Output of a DFT surrogate for possibly hypothetical materials

Within ML-r2SCAN+rVV10 with HSE06 band edges, tungsten at the antimony position in BaAgSb (space group P6_3/mmc) (remark: further charges may be stable) is found to have a transition level above valence band (0/-1) of 0.1 eV.
Within ML-r2SCAN with HSE06 band edges, a silver vacancy defect in GaAg2BiTeSe3 (space group P1) (remark: further charges may be stable) is found to have a transition level above valence band (0/-1) of 0.0 eV.
Within ML-DD-RSH-CAM, lutetium at the niobium position in SrYNbWO8 (space group P-3) (remark: further charges may be stable) is found to have a transition level above valence band (0/-1) of 2.4 eV.
H vacancy in C12H10CuIN6 (space group P-1) was studied in ML-r2SCAN+rVV10 with HSE06 band edges (remark: further charges may be stable), where its transition level above valence band (0/-1) equals 1.3 eV.
Arsenic at the tellurium position in InTe (space group R-3m) was studied in ML-hybrid DFT (HSE06) (remark: further charges may be stable), where its transition level above valence band (0/-1) equals 0.0 eV.
A sulfur antisite on the gallium site in Ga2SeS2 (space group C2/m) was studied in ML-hybrid DFT (HSE06) (remark: further charges may be stable), where its transition level above valence band (0/-1) equals 0.9 eV.
Within ML-DD-RSH-CAM, an oxygen vacancy defect in Ca2SiO4 (space group Fd-3m) (remark: further charges may be stable) is found to have a transition level above valence band (0/-1) of 6.8 eV.
S on Cl's site in Be2Te7Cl6 (space group Pnnm) was studied in ML-r2SCAN+rVV10 with HSE06 band edges (remark: further charges may be stable), where its transition level above valence band (0/-1) equals 0.5 eV.
Within ML-hybrid DFT (HSE06), N vacancy in C15H19N (space group P-1) (remark: further charges may be stable) is found to have a transition level above valence band (0/-1) of 4.0 eV.
Fluorine at the oxygen position in Y2Si2O7 (space group P2_1/c) was studied in ML-hybrid DFT (HSE06) (remark: further charges may be stable), where its transition level above valence band (0/-1) equals 5.4 eV.
K on Ba's site in Ba2ZnO3 (space group Pnma) was studied in ML-r2SCAN with HSE06 band edges (remark: further charges may be stable), where its transition level above valence band (0/-1) equals 0.6 eV.
A titanium antisite on the strontium site in SrTiO3 (space group R-3c) was studied in ML-DD-RSH-CAM (remark: further charges may be stable), where its transition level above valence band (0/-1) equals 4.3 eV.
Sodium at the calcium position in Sr2Ca3Mo2O11 (space group Cmmm) was studied in ML-r2SCAN with HSE06 band edges (remark: further charges may be stable), where its transition level above valence band (0/-1) equals 1.1 eV.
Within ML-r2SCAN with HSE06 band edges, nitrogen at the sulfur position in CdGa4Sb4S (space group R3m) (remark: further charges may be stable) is found to have a transition level above valence band (0/-1) of 0.0 eV.
Within ML-r2SCAN with HSE06 band edges, silicon at the arsenic position in Sr2Zn2As3 (space group C2/m) (remark: further charges may be stable) is found to have a transition level above valence band (0/-1) of 0.1 eV.
Nitrogen at the oxygen position in CsSb(PO4)2 (space group P-3) was studied in ML-r2SCAN with HSE06 band edges (remark: further charges may be stable), where its transition level above valence band (0/-1) equals 2.7 eV.